Properties predicted by machine learning (not simulated directly).

With ML-r²SCAN, we obtain for the (001) surface of TlAuSe in P42/nmc an ionization energy of 4.3 eV.
With ML-r2SCAN+rVV10, we obtain for a (100)-oriented Zn8Cd3HgSe12 surface in C2/c an ionization energy of 5.9 eV.
With ML-r²SCAN, we obtain for the (110) surface of CdScCrO4 in Imma an ionization energy of 4.5 eV.
With ML-r2SCAN+rVV10, we obtain for the (21-1) surface of BiRuTe in P21/c an ionization energy of 4.6 eV.
Calculations on a (312)-oriented CaY2HfSe6 surface in C2/c with ML-r²SCAN yield an ionization energy of 5.8 eV.
With ML-r²SCAN, we obtain for the (100) surface of CdGaF5 in P212121 an ionization energy of 9.3 eV.
With ML-r²SCAN, we obtain for a (021)-oriented Na2AlSO4F3 surface in P-1 an ionization energy of 7.3 eV.
With ML-r²SCAN, we obtain for the (001) surface of Ag2CdIn2S5 in I-42d an ionization energy of 5.7 eV.